Note: every value here is a machine-learned estimate of the named method's result; none was calculated or measured. Some random noise has been added.

Q: What is the ML-HSE06 binding energy (drop in energy from two distant neutral defects to one neutral pair) for rhombohedral LaAlO3 containing substitutional Ba on the Al site and a vacancy left by a missing O atom as nearest neighbours? A: 6.43 eV.
For reference, the ML-HSE06 pair binding energy (neutral charge states, negative if unbound) for Te occupying one O site as a nearest neighbour of Mo occupying one Ge site in GeO2 (P3121) is 0.68 eV.
Within ML-HSE06, the pair binding energy for a single Se vacancy immediately neighbouring a single Ag atom replacing W in monolayer WSe2 (remark: all defects neutral) comes to about 1.63 eV.
The table lists the ML-HSE06 defect-pair binding energy for a defect pair in SiC (P63mc) with one H atom in place of a host C atom next to substitutional Ni on the Si site (remark: all defects neutral) as about 2.8 eV.
The binding energy (energy released when two neutral defects form a neutral pair) obtained with ML-HSE06 for the nearest-neighbour pair of an extra N atom between lattice sites and an interstitial Al atom in CaF2 is 6.0 eV.
